{"compound": "Hf2TeSe6", "space_group": "P41212", "system": "(221) surface, from the bulk band edges", "method": "ML-r²SCAN+rVV10", "ionization potential (IP) [eV]": 5.6}
{"compound": "Nb2O5", "space_group": "C2/m", "system": "(001) surface, from the bulk band edges", "method": "ML-HSE06", "ionization potential (IP) [eV]": 9.4}
{"compound": "rhombohedral BaMnF6", "space_group": "R-3m, #166", "system": "(10-10)-oriented surface, from the bulk band edges", "method": "ML-HSE06", "ionization potential (IP) [eV]": 10.5}
{"compound": "monoclinic S3C2H4", "space_group": "P21/c, #14", "system": "(010)-oriented surface, from the bulk band edges", "method": "ML-HSE06", "ionization potential (IP) [eV]": 6.0}
{"compound": "CaGe2O5", "space_group": "C2/c", "system": "(011) surface, from the bulk band edges", "method": "ML-HSE06", "ionization potential (IP) [eV]": 7.8}
{"compound": "tetragonal BaMnAsF", "space_group": "P4/nmm, #129", "system": "(101)-oriented surface, from the bulk band edges", "method": "ML-r²SCAN+rVV10", "ionization potential (IP) [eV]": 3.6}
{"compound": "Na8CePu3F24", "space_group": "Cc", "system": "(010) surface, from the bulk band edges", "method": "ML-HSE06", "ionization potential (IP) [eV]": 8.2}
{"compound": "orthorhombic Li2Tl2GeS4", "space_group": "C222, #21", "system": "(010)-oriented surface, from the bulk band edges", "method": "ML-HSE06", "ionization potential (IP) [eV]": 5.2}
{"compound": "orthorhombic Sr2NiPdO5", "space_group": "Cmc21, #36", "system": "(001)-oriented surface, from the bulk band edges", "method": "ML-HSE06", "ionization potential (IP) [eV]": 5.5}
{"compound": "triclinic K2PbO2", "space_group": "P-1, #2", "system": "(110)-oriented surface, from the bulk band edges", "method": "ML-r2SCAN", "ionization potential (IP) [eV]": 3.5}
{"compound": "monoclinic YCrN3", "space_group": "P21/m, #11", "system": "(001)-oriented surface, from the bulk band edges", "method": "ML-HSE06", "ionization potential (IP) [eV]": 6.2}
{"compound": "AgFe(SeO4)2", "space_group": "C2/m", "system": "(110) surface, from the bulk band edges", "method": "ML-r²SCAN+U", "ionization potential (IP) [eV]": 8.5}
{"compound": "trigonal CsTlMo2O8", "space_group": "P-3m1, #164", "system": "(10-10)-oriented surface, from the bulk band edges", "method": "ML-HSE06", "ionization potential (IP) [eV]": 9.8}
{"compound": "orthorhombic ZnIn2SnO6", "space_group": "Pna21, #33", "system": "(110)-oriented surface, from the bulk band edges", "method": "ML-r²SCAN+rVV10", "ionization potential (IP) [eV]": 6.9}
{"compound": "Ba2OTe", "space_group": "P4/nmm", "system": "(103) surface, from the bulk band edges", "method": "ML-r²SCAN+rVV10", "ionization potential (IP) [eV]": 3.9}
{"compound": "Al8Zn3CdSe4S12", "space_group": "R-3", "system": "(20-25) surface, from the bulk band edges", "method": "ML-HSE06", "ionization potential (IP) [eV]": 7.0}